film of Ta(100) [Im-3m] on AgI(110) [F-43m], fit 3 by ML-r2SCAN+rVV10 with HSE06 band edges (remark: this method failed a lab check) → Ec − EF at the interface 0.67 eV
film of NdZn(100) [Pm-3m] on Si2N2O(110) [Cmc21] by ML-r2SCAN+rVV10 with HSE06 band edges (remark: this method failed a lab check; 4f levels left out) → Ec − EF at the interface 3.15 eV
Fm-3m ZrB12(110) on P42/mnm TiO2(100) by ML-r2SCAN+rVV10 with HSE06 band edges (remark: this method failed a lab check) → Ec − EF at the interface 0.50 eV
film of Ni2Ge(101) [Pnma] on IrP3(110) [Im-3] by ML-r2SCAN+rVV10 with HSE06 band edges (remark: this method failed a lab check) → Ec − EF at the interface 1.07 eV